Estimates, from a fitted model

# ML-estimated bandgap [eV]
monoclinic La1.28Bi0.72S3 (C2/m) is 1.31
Ti0.95P0.05O2 is 3.26
K3La5Sn7S23 is 1.86
triclinic BiCa0.08Mn0.92VO5 (P-1) is 1.83
Ba2LuSbO6 is 4.32
Ti0.91Zr0.09O2 is 3.19
C7.92Si0.08H2Br2O3 is 2.37
LaCr2P7Pb6O28 is 3.20
Zn2Cu0.99Co0.01As2O8 (P-1) is 2.98
Ta11(AgO6)5 is 3.65
Nd4O4S3 is 2.65
CsFeGeO3 is 2.50
trigonal Ba2CaP2 (P-3m1) is 1.72
Rb2Ag2Y10S17 is 2.42
Tl3NbS4 is 2.19
AlBTeO6 is 4.32
Cd4Ag2GeS7 is 2.01
AgZn2InSe4 is 1.42
Sr2Ti0.11Ru0.89O4 is 0.61
PbW3F22 is 4.56
Ba3Y2(PO4)4 is 7.08
CaNi(SeS3)2 is 1.30
Mg0.75Zn0.25F2 is 10.20
Ge0.58TePb0.42 is 0.47
TiGeO3 is 2.27
Gd2SnTe5 is 0.30
InNa(TeO4)2 is 3.26
Tl2MnSnS4 is 1.78
Sr4Zr3O10 is 5.25
Ba0.3Sr1.7ZnWO6 is 3.64
GaAs0.74Bi0.26 is 0.45
cubic Li0.75Rb2.25TeF (Pm-3m) is 3.48